All values below are estimates from a machine-learned model of what the named method would give, not calculations or measurements. Some random noise has been added.

Method: ML-predicted HSE06; property: pair dissociation energy (energy needed to split the neutral pair into isolated neutral defects); structure: substitutional Re on the Si site paired with Cr substituting for Si at nearest-neighbour distance in Si; value: 1.3 eV.
The ML-predicted HSE06 functional places the binding energy (energy released when two neutral defects form a neutral pair) for SiGe, ordered as zinc blende (the real alloy is random) with an interstitial H atom sitting right next to B substituting for Si at about 2.0 eV.
When the Br_Ge substitutional defect paired with a single Cr atom replacing Ge at nearest-neighbour distance in germanium (remark: all defects neutral) is treated with ML-predicted HSE06, the defect-defect binding energy is 1.74 eV.
Entry for SiGe with the F-on-Ge substitution sitting right next to Hf substituting for Si: ML-predicted HSE06 binding energy (neutral pair relative to its separate neutral parts, positive if bound) = 2.9 eV.
Property: attachment energy (one extra neutral interstitial joining a neutral cluster, positive if bound); system: Fe at an interstitial site bound to a vacant site bordered by one Be in substitutional positions in germanium; ML-predicted HSE06 value: 3.5 eV.
For the nearest-neighbour configuration of Se on the Si sublattice and a substitutional Fe atom in silicon (remark: all defects neutral), ML-predicted HSE06 gives the defect-pair binding energy as about 1.98 eV.
The ML-predicted HSE06 value of the pairwise binding energy for an interstitial Al atom and a substitutional In atom side by side in germanium (remark: all defects neutral) is 1.1 eV.
Question: For germanium containing one N atom in place of a host Ge atom and an interstitial S atom as nearest neighbours, what is the pairing energy (isolated neutral defects minus neutral pair, positive if bound) in ML-predicted HSE06? Answer: about 2.1 eV.
The defect binding energy (pair and separate parts all uncharged, positive means bound) obtained with ML-predicted HSE06 for Ge containing Cu on a host lattice site and an interstitial Fe atom as nearest neighbours is 1.29 eV.
Evaluating the binding energy (neutral pair relative to its separate neutral parts, positive if bound) for the 1NN complex of the H interstitial with a single Br atom replacing Si in silicon with ML-predicted HSE06 gives about 2.0 eV.
This section concerns an extra H atom between lattice sites held at the dopant-decorated vacancy C4V in Ge (Fd-3m), whose incremental binding energy (separate cluster and interstitial minus the combined complex, all neutral) in ML-predicted HSE06 is 3.6 eV.
The neutral binding energy (referenced to the two isolated neutral defects, positive if pairing is favoured) for the 1NN complex of one B atom in an interstitial position with a single Ag interstitial in Si (Fd-3m), according to ML-predicted HSE06, is 1.4 eV.
